ML-r2SCAN with HSE06 band edges predicts that Ir2P on Cd2SeTe(110) (remark: this method failed a lab check) has an Ec − EF at the interface of 0.00 eV.
ML-r2SCAN with HSE06 band edges predicts that NiSi on GaN(10-10) (remark: this method failed a lab check) has an Ec − EF at the interface of 0.79 eV.
ML-r2SCAN with HSE06 band edges predicts that Y5Si3 on BeTe(110) (remark: this method failed a lab check) has an Ec − EF at the interface of 1.16 eV.
ML-r2SCAN with HSE06 band edges gives an α-FeSi₂/AlN(101̄0) Schottky junction (remark: this method failed a lab check) an Ec − EF at the interface of 2.22 eV.
ML-r2SCAN with HSE06 band edges gives a Pt₂Te₃/H-terminated diamond(110) Schottky junction (remark: this method failed a lab check) an Ec − EF at the interface of 4.91 eV.
ML-r2SCAN with HSE06 band edges predicts that a ScPd₂Ga/6H-SiC(0001) Schottky junction (remark: this method failed a lab check) has an Ec − EF at the interface of 1.24 eV.
ML-r2SCAN with HSE06 band edges predicts that a Cd/GaN(0001̄) Schottky junction (remark: this method failed a lab check) has an Ec − EF at the interface of 2.14 eV.
ML-r2SCAN with HSE06 band edges gives a ZrVSi/Si(111) Schottky junction (remark: this method failed a lab check) an Ec − EF at the interface of 0.35 eV.
ML-r2SCAN with HSE06 band edges gives a NiAs₂/3C-SiC(100) Schottky junction (remark: this method failed a lab check) an Ec − EF at the interface of 0.58 eV.
ML-r2SCAN with HSE06 band edges gives a NiSb/InAlP₂(001) Schottky junction (remark: this method failed a lab check) an Ec − EF at the interface of 1.19 eV.
ML-r2SCAN with HSE06 band edges gives a PtBi/O-terminated diamond(100) Schottky junction (remark: this method failed a lab check) an Ec − EF at the interface of 2.73 eV.
ML-r2SCAN with HSE06 band edges gives Ru2Si on GaAs(001) (remark: this method failed a lab check) an Ec − EF at the interface of 0.67 eV.
ML-r2SCAN with HSE06 band edges predicts that a Nb₅Si₃/In₂AsP(001) Schottky junction (remark: this method failed a lab check) has an Ec − EF at the interface of -0.01 eV.
ML-r2SCAN with HSE06 band edges predicts that a Mn₃Si/c-BN(110) Schottky junction (remark: this method failed a lab check) has an Ec − EF at the interface of 3.04 eV.
ML-r2SCAN with HSE06 band edges predicts that PdAs2 on Si(110) (remark: this method failed a lab check) has an Ec − EF at the interface of 0.60 eV.
ML-r2SCAN with HSE06 band edges predicts that a HfRu/SiGe(100) Schottky junction (remark: this method failed a lab check) has an Ec − EF at the interface of 0.55 eV.